According to ML-r²SCAN, the BaSi$_{6}$/Si (111) metal-semiconductor junction, with interfacial Al has an interface energy of 0.05 J/m².
At the ML-r²SCAN+rVV10 level, a monoclinic Ta$_{2}$Se$_{3}$ (10$\bar{1}$)/hexagonal ZnO (11$\bar{2}$0) junction (remark: this method failed a lab check) shows a work of separation of 0.51 J/m².
At the ML model of a dielectric-dependent hybrid + SOC level, the K$_{0.5}$Na$_{0.5}$Ta$_{0.75}$Nb$_{0.25}$O$_{3}$/Y$_{0.5}$La$_{0.5}$ScO$_{3}$ interface on Ca$_{0.5}$Pb$_{0.5}$Zr$_{0.5}$Ge$_{0.5}$O$_{3}$(001) (remark: this method failed a lab check) shows a hole barrier from the first layer into the second of -0.07 eV.
At the ML-r²SCAN level, V2CuC [P63/mmc] shows a formation energy of -0.31 eV per atom.
According to ML-r²SCAN, the rhombohedral Ti$_{3}$Be$_{13}$Nb$_{6}$Co$_{12}$ (11$\bar{2}$3) surface [R3m] has a surface energy of 2.76 J/m².
At the ML-r²SCAN with hybrid band edges level, Nd$_{0.7}$Ta$_{0.3}$O$_{1.8}$ on a GaSb substrate (remark: a learned potential made the glass; this method failed a lab check; 4f levels left out) shows an electron barrier of 2.19 eV.
At the ML-r²SCAN level, tetragonal GaCuCdSiSe$_{4}$ [I$\bar{4}$] shows an electronic permittivity by r2SCAN of 8.3.
According to ML-HSE06, monoclinic C$_{12}$H$_{12}$Br$_{2}$CoN$_{2}$ [C2/c] has an estimated band gap of 3.54 eV.